Task: estimate the ML-HSE06+SOC result for the interface of GaSb0.625As0.375 with In0.125Al0.625Ga0.25As0.5Sb0.5 (substrate: InP(001)) (remark: this method failed a lab check).
Answer: valence band step from In0.125Al0.625Ga0.25As0.5Sb0.5 to GaAs0.375Sb0.625 0.38 eV

Task: estimate the ML-DFT-HSE06 result for Li2 O7 Si3 (space group Pbcm, orthorhombic).
Answer: ion-clamped dielectric constant 2.32

Q: What does ML-r2SCAN, from the Fermi surface give for Ag1 In1 Nb2 S8 V2 (space group Cmmm, orthorhombic)?
A: The mean intraband plasma frequency is 0.95 eV.

Task: estimate the ML-r2SCAN with HSE06 band edges result for a substitutional sulfur impurity at the fluorine site in F3 P1 Ra3 (space group P21/m, monoclinic) (remark: further charges may be stable).
Answer: (0/−1) thermodynamic transition level above the valence band edge 0.41 eV